Machine-learning estimates for known or invented materials (not calculations).

Crystal & Symmetry & System & Theory & Remark & Result \\
\hline
ordered Mg0.75Hg0.25Sc2Se4 & P2/m & - & ML-r²SCAN+rVV10 & - & B_0 61 GPa \\
AlxGa1−xSb (x = 0.5)/Al0.125Ga0.875As0.125Sb0.875 heterojunction grown on GaSb(001) & - & - & ML-HSE06+SOC & this method failed a lab check & valence band discontinuity ΔE_v (positive if higher in Al0.5Ga0.5Sb) -0.14 eV \\
Nb2NO6 & Pbcm & - & ML-vdW-DF3-opt2 & - & predicted band gap 0.09 eV \\
monolayer Bi2Se3 on PdBi2 & - & - & ML-r²SCAN+rVV10 with HSE06 band edges & this method failed a lab check & Schottky barrier height for electrons -0.83 eV \\
Sr2O7P6 & P-421m & - & ML-r²SCAN & - & B_0 48.9 GPa \\
amorphous Sn-In-Ga-O (cation ratio Sn:In:Ga = 67:18:15) & - & - & ML-r²SCAN+rVV10 & a learned potential made the glass & material density 6.50 g cm⁻³ \\
AsK & C2 & - & ML-HSE & - & predicted band gap 1.22 eV \\
Sr2GeS3 & Immm & - & ML-r²SCAN & - & elastic shear modulus 32.2 GPa \\
CdSbP & C2 & point defect Si_P & ML-HSE & further charges may be stable & (0/-1) thermodynamic transition level above the valence band edge 0.00 eV \\
CuAl5Se4Te4(100) surface & C2 & - & ML-r²SCAN & - & valence band maximum below the vacuum level 5.29 eV \\
Zn3MoN4 & I-42m & - & ML-r²SCAN & - & electron band mass 0.93 m_e \\
Hg0.4375Cd0.5625S0.6875Se0.3125/AlxGa1−xSb (x = 0.25) heterojunction grown on In0.1875Al0.8125Sb(001) & - & - & ML-HSE06+SOC & this method failed a lab check & valence band discontinuity ΔE_v (positive if higher in Hg0.4375Cd0.5625S0.6875Se0.3125) -1.07 eV \\
amorphous SiPGaSnOx (Si:P:Ga:Sn = 75:10:9:6) & - & - & ML-r²SCAN+rVV10 & a learned potential made the glass & material density 2.62 g cm⁻³ \\
Cs2In5Sn2As5P2 & Pnma & - & ML-r²SCAN & without LO-TO splitting & highest phonon wavenumber at q = 0 (without LO–TO splitting) 296 1/cm \\
monolayer HfSe2 on In(101) & - & - & ML-r²SCAN+rVV10 & - & ideal work of separation (unrelaxed) 0.48 J m-2 \\
Y5ZrZn4(112) surface & P4/mmm & - & ML-RPBE & - & adsorption energy of atomic oxygen at the GGA-RPBE level -2.94 eV \\
Mn3(PO4)2 & P21/c & - & ML-r²SCAN+U & - & B_0 87 GPa \\
P-3m1 MgCl2(0001) on P41212 SiO2(101) & - & - & ML-r²SCAN+rVV10 with HSE06 band edges & - & valence band discontinuity ΔE_v (positive if higher in MgCl2) 0.72 eV \\
AlAs(110)–CaAg interface & - & - & ML-r²SCAN with HSE06 band edges & this method failed a lab check & Schottky barrier height for electrons 0.67 eV \\
Be2AlPTe2 & P63mc & (21-30) surface & ML-r²SCAN & - & valence band maximum below the vacuum level 5.52 eV \\
Rb2FrTlCl6 & Fm-3m & - & ML-r²SCAN+rVV10 & - & electron band mass 0.59 m_e \\
Ba4NaAuO6 & Cmcm & point defect Ba_Au & ML-DD-RSH-CAM & further charges may be stable & (0/-1) thermodynamic transition level above the valence band edge 2.06 eV \\
F-43m SiC(110) on P63mc CdS(10-10) & - & - & ML-r²SCAN+rVV10 with HSE06 band edges & - & valence band discontinuity ΔE_v (positive if higher in SiC) 0.17 eV \\
Ga2Se3(023) surface & Cmc21 & - & ML-r²SCAN & - & valence band maximum below the vacuum level 6.05 eV \\